Neural-network predictions for possibly hypothetical materials (not first-principles results):

With ML-DFT-r2SCAN, we obtain for Hf3Ni15Ir3PdRu2 [P4/mmm] a Drude plasma frequency of 3.28 eV.
Calculations on Sc3Pd2CuIn3 [P-62m] with ML-r2SCAN+rVV10 yield a bulk modulus K of 108 GPa.
Calculations on GdScO3(100) [Pnma] covered by RbH(110) [Fm-3m] with ML-r2SCAN+rVV10 (remark: this method failed a lab check) yield an ideal work of separation (W_sep) of 0.99 J/m².
Calculations on amorphous P/Ga-doped TiO2 (10 cation % P and 4 cation % Ga) with ML-r2SCAN+rVV10 (remark: a learned potential made the glass) yield a formation energy per atom (E_form) of -3.16 eV atom⁻¹.
Calculations on YTaO4(001) [P2/c]/RuAl2(001) [Fddd] with ML-r2SCAN+rVV10 with HSE06 band edges yield a valence-band offset (film minus the substrate) of -4.64 eV.
Calculations on CuC5NH5Br3 [P-1] with ML-r2SCAN+rVV10 yield a hole effective mass mp* of 7.4 mₑ.
With ML-DFT-r2SCAN, we obtain for Cs2Rb3Sr2Ta2O8F3 [C2] an optical dielectric constant calculated with r2SCAN of 2.77.
Calculations on Pt3Be7 [R3] with ML-r2SCAN+rVV10 yield a formation energy per atom of -0.61 eV atom⁻¹.
Calculations on a (01-1)-oriented Sr3Te4O11 surface [P-1] with ML-r2SCAN+rVV10 yield a VBM depth below vacuum of 5.74 eV.
With ML-r2SCAN+U, we obtain for Al4FeCo3F24 [P1] a predicted band gap of 2.19 eV.
Calculations on CdS(000-1) covered by HfN with ML-DFT-r2SCAN yield an areal energy density of the interface of 0.16 J/m².
Calculations on amorphous In-Sn-Al-Zn-O (cation ratio In:Sn:Al:Zn = 32:26:25:17) with ML-r2SCAN+rVV10 (remark: a learned potential made the glass) yield an elastic modulus of 119 GPa.
Calculations on Ca3CdS4 [Cc] with ML-r2SCAN+rVV10 yield a predicted band gap of 3.02 eV.
With ML-DFT-r2SCAN, we obtain for amorphous Zr38Ge8Te54 (remark: a learned potential made the glass) a static dielectric constant of 20.7.
With ML-r2SCAN+rVV10, we obtain for Cs3Si3Ge2S5 [P21/c] a me* of 1.18 mₑ.
With ML-r2SCAN+rVV10, we obtain for NCl3 [I-43m] a predicted band gap of 3.53 eV.
With ML-DFT-r2SCAN, we obtain for a pair of Ti_Si and Si_Ti antisite defects in Mn5Si3-type Ti5Si3 (charge: 0) an energy required to interchange two atoms on nearby lattice sites of 4.19 eV.
With ML-r2SCAN+rVV10 with HSE06 band edges, we obtain for F-43m CdS(111)A on Fd-3m Si(111) a valence-band offset (film minus the substrate) of -1.28 eV.
With ML-DFT-HSE06, we obtain for NaGeBrO3 [P63] (remark: without LO-TO splitting) a maximum zone-center phonon frequency (no LO-TO splitting) of 886 1/cm.
With ML-DD-RSH-CAM, we obtain for the S_Al defect in Al5As3S3 [Pmm2] (remark: further charges may be stable) an ε(-/0) − Ev of 1.35 eV.
With ML-r2SCAN+rVV10 with HSE06 band edges, we obtain for P21/c La2Si2O7(011) on R-3m KHoS2(10-14) (remark: 4f levels left out) a valence-band offset (film minus the substrate) of -1.84 eV.
With ML-r2SCAN0, we obtain for Hf2ZrO6 [I4/m] (remark: without LO-TO splitting) a maximum zone-center phonon frequency (no LO-TO splitting) of 805 1/cm.
With an ML model of a learned potential, we obtain for amorphous Si-Mg-Ta-La-O (cation ratio Si:Mg:Ta:La = 52:30:10:8) a mass density of 3.52 g/cm^3.
With ML-DFT-r2SCAN, we obtain for Zn4P6N12Se [I-43m] a hole effective mass mp* of 3.23 mₑ.
Calculations on a (001)-oriented ZrWO5 surface [P4/nmm] (from the bulk band edges) with ML-DFT-r2SCAN yield a VBM depth below vacuum of 8.76 eV.
With ML-DFT-r2SCAN, we obtain for Sr2NiAu2Sn4 [I4/mmm] a rigidity modulus of 22.7 GPa.
With ML-DFT-HSE06, we obtain for Ho2MgSiO6 [P21/c] a static k value of 15.7.
Calculations on Sr3P4(110) [Fdd2]/BaTiO3(100) [Amm2] with ML-r2SCAN+rVV10 with HSE06 band edges yield a valence-band offset (film minus the substrate) of 2.99 eV.
With ML-DFT-r2SCAN, we obtain for LaNiPdAl [P-3m1] a Drude plasma frequency of 4.51 eV.
With ML-DFT-r2SCAN, we obtain for Co2Sc2O3Se2 [Immm] a predicted band gap of 0.56 eV.
With an ML model of a dielectric-dependent hybrid + SOC, we obtain for the La0.5Y0.5Al0.75In0.25O3/KNbO3 interface, (001) orientation, at the in-plane lattice constant of SrTiO3 (remark: this method failed a lab check) a conduction-band offset (second layer minus the first layer) of -3.71 eV.
Calculations on Hg0.6875Mg0.3125Se0.625Te0.375/In0.125Al0.875As0.125Sb0.875 on Zn0.875Cd0.125Te(001) with ML-HSE06 + SOC (remark: this method failed a lab check) yield a conduction-band offset (second layer minus the first layer) of 1.38 eV.